Estimates for ideal, clean interfaces

1. film of LaS(100) (Fm-3m) on LaRh(010) (Cmcm): ML-estimated r2SCAN+rVV10 work of separation 1.48 J/m²
2. film of TiGa3(101) (I4/mmm) on Zn2PN3(100) (Cmc21): ML-estimated r2SCAN+rVV10 (remark: this method failed a lab check: work of separation) work of separation 1.69 J/m²
3. P63/mmc LiO(0001) on P-3m1 ZrS2(0001): ML-estimated r2SCAN+rVV10 work of separation 0.55 J/m²
4. film of CdP2(100) (Pna21) on PbTi3O7(100) (P21/m): ML-estimated r2SCAN+rVV10 work of separation 0.64 J/m²
5. film of Ag(100) (Fm-3m) on CaI2(0001) (P-3m1): ML-estimated r2SCAN+rVV10 (remark: this method failed a lab check: work of separation) work of separation 0.32 J/m²
6. film of ScGe(010) (Cmcm) on Cu2CdSnTe4(001) (I-42m): ML-estimated r2SCAN+rVV10 (remark: this method failed a lab check: work of separation) work of separation 1.33 J/m²
7. Cmcm NiB(111) on Pnma SrRuO3(010): ML-estimated r2SCAN+rVV10 work of separation 2.48 J/m²
8. film of YIr2(110) (Fd-3m) on Y2O3(110) (Ia-3): ML-estimated r2SCAN+rVV10 (remark: this method failed a lab check: work of separation) work of separation 1.9 J/m²
9. film of Ru(0001) on Sr-terminated cubic perovskite-type SrMoO3(001): ML-estimated r2SCAN+rVV10 (remark: this method has passed no lab check, and failed one on pairs that react) work of separation 1.41 J/m²
10. film of Bi2TeO6(010) (Cmce) on Sr3Ti2O7(001) (I4/mmm): ML-estimated r2SCAN+rVV10 work of separation 1.45 J/m²
11. film of BaO(100) (Fm-3m) on CuAlS2(110) (I-42d): ML-estimated r2SCAN+rVV10 work of separation 0.89 J/m²
12. film of RbAu(110) (Pm-3m) on KO(110) (Cmce): ML-estimated r2SCAN+rVV10 work of separation 0.43 J/m²
13. Na(110) on MgO(110) (rock salt structure): ML-estimated r2SCAN+rVV10 (remark: this method failed a lab check: a work of adhesion's change between two substrates) work of separation 1.08 J/m²
14. R-3 CaMgC2O6(10-14) on P63/mmc Na3Sb(0001): ML-estimated r2SCAN+rVV10 work of separation 0.52 J/m²
15. film of ZrRu(100) (Pm-3m) on SnO2(100) (P42/mnm): ML-estimated r2SCAN+rVV10 (remark: this method failed a lab check: work of separation) work of separation 4.82 J/m²
16. film of W(110) (Im-3m) on ThNi2(10-10) (P6/mmm): ML-estimated r2SCAN+rVV10 work of separation 4.64 J/m²
17. film of Cu6Sn5(100) (C2/c) on Rb2PtCl6(110) (Fm-3m): ML-estimated r2SCAN+rVV10 (remark: this method failed a lab check: work of separation) work of separation 0.53 J/m²
18. film of Cr3C2(001) (Pnma) on MgIn2S4(100) (Fd-3m): ML-estimated r2SCAN+rVV10 (remark: this method failed a lab check: work of separation) work of separation 2.41 J/m²
19. film of BaI2(001) (Pnma) on OsAs2(010) (Pnnm): ML-estimated r2SCAN+rVV10 work of separation 0.52 J/m²
20. Im-3m Mo(100) on P4/nmm AcOCl(001): ML-estimated r2SCAN+rVV10 (remark: this method failed a lab check: work of separation) work of separation 0.89 J/m²
21. film of CuAu3(110) (Pm-3m) on Li(110) (Im-3m): ML-estimated r2SCAN+rVV10 work of separation 2.82 J/m²
22. film of Hf3Si2(110) (P4/mbm) on CdSnP2(110) (I-42d): ML-estimated r2SCAN+rVV10 (remark: this method failed a lab check: work of separation) work of separation 3.09 J/m²
23. film of Ir(001) on B-type pentoxide-type Ta2O5(111): ML-estimated r2SCAN+rVV10 (remark: this method failed a lab check: a work of adhesion's change between two substrates) work of separation 1.39 J/m²
24. P63/mmc La(0001) on P6/mmm YGa2(0001): ML-estimated r2SCAN+rVV10 work of separation 2.74 J/m²
25. P63/mmc Ru(10-10) on P4/mmm TaRu(111): ML-estimated r2SCAN+rVV10 work of separation 5.27 J/m²
26. Pmn21 AgCd2GaS4(100) on I41/amd ThSiO4(100): ML-estimated r2SCAN+rVV10 work of separation 0.76 J/m²
27. film of Ir(110) (Fm-3m) on Ag3Sn(001) (Pmmn): ML-estimated r2SCAN+rVV10 work of separation 3.36 J/m²
28. film of Ag5SbS4(110) (Cmc21) on C(111) (Fd-3m): ML-estimated r2SCAN+rVV10 work of separation 1.99 J/m²
29. film of Ru4Si3(001) (Pnma) on LaRh2(100) (Fd-3m): ML-estimated r2SCAN+rVV10 work of separation 3.77 J/m²
30. film of CuScS2(11-20) (P3m1) on RbN3(001) (I4/mcm): ML-estimated r2SCAN+rVV10 work of separation 0.82 J/m²
31. film of MgPd(100) (Pm-3m) on ZrGeO4(001) (I41/a): ML-estimated r2SCAN+rVV10 (remark: this method failed a lab check: work of separation) work of separation 1.99 J/m²
32. film of Y(0001) on orthorhombic perovskite-type LaGaO3(120): ML-estimated r2SCAN+rVV10 (remark: this method failed a lab check: a work of adhesion's change between two substrates) work of separation 2.86 J/m²